Machine-learning estimates, not calculations

We ran ML-predicted r²SCAN+rVV10 on P63/mmc Cd(0001) on Pnma Ca2Ge(011) (remark: this method failed a lab check: work of separation) and found that its work of separation (WoS) is 1.14 J/m2.
We ran ML-predicted r²SCAN+rVV10 on Ti₅Al₂C₃(0001) with a FeAl₆(001) overlayer and found that its work of separation (WoS) is 3.85 J/m2.
We ran ML-predicted r²SCAN+rVV10 on Zr₃AlN(021) with a Ni₃B(010) overlayer and found that its work of separation (WoS) is 4.97 J/m2.
We ran ML-predicted r²SCAN+rVV10 on I4/mcm TlInSe2(211) on P42/mnm GeO2(110) and found that its work of separation (WoS) is 0.64 J/m2.
When Na(110) on LaB6(111) (calcium hexaboride structure) is calculated with ML-predicted r²SCAN+rVV10 (remark: this method has passed no lab check, and failed one on pairs that react), the interfacial cleavage energy is 0.91 J/m2.
When Fm-3m ScB12(100) on P-62m TaN(10-10) is calculated with ML-predicted r²SCAN+rVV10, the work of separation (WoS) is 4.21 J/m2.
We ran ML-predicted r²SCAN+rVV10 on Ni(100) with a NbAs(103) overlayer and found that its work of separation (WoS) is 3.32 J/m2.
We ran ML-predicted r²SCAN+rVV10 on Zn₂SnO₄(010) [spinel (110)] with a Na(100) overlayer (remark: this method failed a lab check: work of separation) and found that its work of separation (WoS) is 2.5 J/m2.
We ran ML-predicted r²SCAN+rVV10 on LaGa₂(0001) with a Rh(100) overlayer and found that its work of separation (WoS) is 4.21 J/m2.
We ran ML-predicted r²SCAN+rVV10 on ThNiSn(110) with an YNiSb(110) overlayer and found that its work of separation (WoS) is 3.2 J/m2.
We ran ML-predicted r²SCAN+rVV10 on YOF(01-12) with an AuZn(111) overlayer (remark: this method failed a lab check: work of separation) and found that its work of separation (WoS) is 0.82 J/m2.
When Fm-3m Co2MnSn(100) on Fd-3m MgCu2(111) is calculated with ML-predicted r²SCAN+rVV10, the work of separation (WoS) is 3.53 J/m2.
When P63/mmc TaS2(0001) on Pmc21 ScAlN2(110) [wurtzite (10-10)] is calculated with ML-predicted r²SCAN+rVV10 (remark: this method failed a lab check: work of separation), the work of separation (WoS) is 0.84 J/m2.
We ran ML-predicted r²SCAN+rVV10 on SrS₂(112) with an AlF₃(11-20) overlayer and found that its work of separation (WoS) is 0.82 J/m2.
When Pmmn Ag3Sn(001) on P4/mmm CuAu(001) is calculated with ML-predicted r²SCAN+rVV10, the work of separation (WoS) is 2.6 J/m2.
When P63/mmc WB2(0001) on Fd-3m Ge(111) is calculated with ML-predicted r²SCAN+rVV10 (remark: this method failed a lab check: work of separation), the work of separation (WoS) is 3.27 J/m2.
We ran ML-predicted r²SCAN+rVV10 on La(001) on OsB2(110) (ruthenium diboride structure) (remark: this method has passed no lab check, and failed one on pairs that react) and found that its interfacial cleavage energy is 2.9 J/m2.
When LaAsTe(100) with a Cu₃Al(021) overlayer is calculated with ML-predicted r²SCAN+rVV10 (remark: this method failed a lab check: work of separation), the work of separation (WoS) is 1.47 J/m2.
We ran ML-predicted r²SCAN+rVV10 on SrCl₂(110) with a TmAu(110) overlayer (remark: this method failed a lab check: work of separation) and found that its work of separation (WoS) is 0.97 J/m2.
When InOF(101) with a TiRe(110) overlayer is calculated with ML-predicted r²SCAN+rVV10 (remark: this method failed a lab check: work of separation), the work of separation (WoS) is 2.74 J/m2.
We ran ML-predicted r²SCAN+rVV10 on Ru₅Si₃(010) with an AuSn₄(001) overlayer and found that its work of separation (WoS) is 2.32 J/m2.
When Pnma LaRhO3(001) on Fd-3m ZnAl2O4(110) is calculated with ML-predicted r²SCAN+rVV10, the work of separation (WoS) is 3.05 J/m2.
When NaF(100) with a TiW(100) [bcc (100)] overlayer is calculated with ML-predicted r²SCAN+rVV10 (remark: this method failed a lab check: work of separation), the work of separation (WoS) is 1.28 J/m2.
We ran ML-predicted r²SCAN+rVV10 on TiAl(110) with a BaNbO₃(100) overlayer and found that its work of separation (WoS) is 2.64 J/m2.
When rock-salt NbN(100) with a Ta₂C(01-11) overlayer is calculated with ML-predicted r²SCAN+rVV10, the work of separation (WoS) is 2.86 J/m2.
We ran ML-predicted r²SCAN+rVV10 on SnO₂(100) with an Ag₃PS₄(100) overlayer and found that its work of separation (WoS) is 0.43 J/m2.
When LiZnP(110) with an IrO₂(100) overlayer is calculated with ML-predicted r²SCAN+rVV10 (remark: this method failed a lab check: work of separation), the work of separation (WoS) is 2.05 J/m2.
We ran ML-predicted r²SCAN+rVV10 on NaCl(110) with a GaF₃(10-14) overlayer and found that its work of separation (WoS) is 0.81 J/m2.
When ScB₂(0001) with a LaCu₂(0001) overlayer is calculated with ML-predicted r²SCAN+rVV10, the work of separation (WoS) is 4.11 J/m2.
We ran ML-predicted r²SCAN+rVV10 on β-Co(110) with a HfB₁₂(110) overlayer and found that its work of separation (WoS) is 4.97 J/m2.
We ran ML-predicted r²SCAN+rVV10 on P-62m TaN(10-10) on Pm-3m PrB6(111) and found that its work of separation (WoS) is 3.33 J/m2.
When ZnGeP₂(110) with a ScSe(100) overlayer is calculated with ML-predicted r²SCAN+rVV10 (remark: this method failed a lab check: work of separation), the work of separation (WoS) is 1.28 J/m2.